Compound & Symmetry & Theory & Stiffness coefficient c13 [GPa] \\
\hline
C6H14AgClN2O4 & P21/m & ML-r2SCAN+rVV10 & 14 \\
NNiZn & Cmcm & ML-r²SCAN & 101 \\
Sm3Ca7 intermetallic & C2/m & ML-r²SCAN & 9 \\
Ta4GeSiAu2 & P-6m2 & ML-r²SCAN & 153 \\
Ca(N3)2·2H2O & P21/c & ML-r2SCAN+rVV10 & 27 \\
Sc4IrAl3 intermetallic & Pmmm & ML-r²SCAN & 78 \\
LaCuAlFeO6 & Pc & ML-r2SCAN+U & 125 \\
YLaCr4Ga2 & P-6m2 & ML-r²SCAN & 36 \\
YSc3Pd2 intermetallic & Pmc21 & ML-r²SCAN & 65 \\
sodium zirconium sulfide NaZrS2 & P63/mmc & ML-r²SCAN & 31 \\
yttrium vanadium selenide YVSe3 & P21/m & ML-r²SCAN & 39 \\
calcium zinc sulfide CaZnS2 & Pna21 & ML-r²SCAN & 45 \\
silver gallium tin selenide AgGaSnSe4 & I-4 & ML-r2SCAN+rVV10 & 29 \\
Cd3SSe2 & P21/m & ML-r2SCAN+rVV10 & 35 \\
Pb5Cu(SeO3)4Cl4 & C2/c & ML-r²SCAN & 26 \\
ordered Mg0.8Zn0.2S & R3m & ML-r2SCAN+rVV10 & 41 \\
nickel indium selenide NiIn2Se4 & P1 & ML-r2SCAN+rVV10 & 24 \\
BaPt2GaAl intermetallic & P4/nmm & ML-r²SCAN & 82 \\
nickel oxide Ni9O10 & P-1 & ML-r2SCAN+U & 123 \\
Ge3TaV2O9 & P2 & ML-r2SCAN+U & 45 \\
Fe3Si2Ge4S18 & P-3 & ML-r²SCAN & 13 \\
calcium zirconium oxide CaZr2O2 & I4/mmm & ML-r²SCAN & 64 \\
barium zinc iron germanide Ba6Zn3Fe8Ge & C2/m & ML-r2SCAN+rVV10 & 21 \\
NbPdGa & P63/mmc & ML-r²SCAN & 111 \\
calcium titanium nickel phosphide CaTiNi4P4 & P4/mmm & ML-r²SCAN & 108 \\
Ta2VAu2 & I4/mmm & ML-r²SCAN & 160 \\
CaY4Ag5 & P4/mmm & ML-r²SCAN & 48 \\
yttrium niobium oxide Y3NbO7 & C2221 & ML-r²SCAN & 103 \\
CrNi6Au intermetallic & P4/mmm & ML-r²SCAN & 158 \\
Sr2IrPdGe4 & Amm2 & ML-r²SCAN & 53 \\
GdCoPd & P4/nmm & ML-r²SCAN & 79 \\
NbNi4Cu intermetallic & C2/m & ML-r²SCAN & 143 \\